Values estimated by a neural network for possibly hypothetical materials

I8K2Mg3 in P21/c by ML-r2SCAN+rVV10 -> estimated minimum vertical band gap in the presence of SOC 3.81 eV
AtBiCaO2 in Cmcm by ML-r²SCAN -> estimated minimum vertical band gap in the presence of SOC 2.16 eV
AlTiTaO6 in P42nm by ML-HSE06 -> estimated minimum vertical band gap in the presence of SOC 3.58 eV
K2PbSe6Th2 in C2/m by ML-HSE06 -> estimated minimum vertical band gap in the presence of SOC 2.93 eV
Pr2TaTeNO10 in I4/m by ML-r²SCAN (remark: 4f levels left out) -> estimated minimum vertical band gap in the presence of SOC 3.37 eV
Ba6Bi3Ru in P21/c by ML-HSE06 -> estimated minimum vertical band gap in the presence of SOC 0.46 eV
BrClCsCu2F in P21/m by ML-HSE06 -> estimated minimum vertical band gap in the presence of SOC 3.13 eV
Ca3H9La in Cm by ML-GW (G0W0@r2SCAN) -> estimated minimum vertical band gap in the presence of SOC 3.93 eV
La4O7Sn in Pmn21 by ML-r²SCAN -> estimated minimum vertical band gap in the presence of SOC 2.53 eV
K2MgSn2S6 in C2/m by ML-HSE06 -> estimated minimum vertical band gap in the presence of SOC 3.02 eV
YSc2Sb3Se9 in P212121 by ML-HSE06 -> estimated minimum vertical band gap in the presence of SOC 1.54 eV
O6Sr3W in P1 by ML-GW (G0W0@r2SCAN) -> estimated minimum vertical band gap in the presence of SOC 5.21 eV
N2Rb8Se in Immm by ML-HSE06 -> estimated minimum vertical band gap in the presence of SOC 0.83 eV
Au3GaRb2Si2 in Pca21 by ML-r2SCAN+rVV10 -> estimated minimum vertical band gap in the presence of SOC 0.79 eV
CsO3Sr in P-1 by ML-GW (G0W0@r2SCAN) -> estimated minimum vertical band gap in the presence of SOC 5.38 eV
CaCuSbTe3 in P21/m by ML-HSE06 -> estimated minimum vertical band gap in the presence of SOC 0.92 eV
F6Fr2HgZn in Fm-3m by ML-r²SCAN -> estimated minimum vertical band gap in the presence of SOC 2.36 eV
Ag2BaSSe3Sn in Cm by ML-HSE06 -> estimated minimum vertical band gap in the presence of SOC 1.35 eV
CsKBr2 in R-3m by ML-HSE06 -> estimated minimum vertical band gap in the presence of SOC 5.38 eV
Mg2SiTa2O8 in C2/c by ML-r²SCAN -> estimated minimum vertical band gap in the presence of SOC 1.72 eV
HgLuRbSe3 in P21/c by ML-HSE06 -> estimated minimum vertical band gap in the presence of SOC 2.04 eV
F6GeLiTl in P312 by ML-r²SCAN -> estimated minimum vertical band gap in the presence of SOC 5.43 eV
Ca2GaN4Ta in Pmn21 by ML-r²SCAN -> estimated minimum vertical band gap in the presence of SOC 2.92 eV
Hg2PoSe4 in Pbam by ML-HSE06 -> estimated minimum vertical band gap in the presence of SOC 1.11 eV